Machine-learning estimates for real and hypothetical materials:

ML-r2SCAN+rVV10 with HSE06 band edges predicts that I-42d MgGeP2(001) on P63/mmc Na3Sb(0001) has a VBO (MgGeP2 − Na3Sb) of -0.38 eV.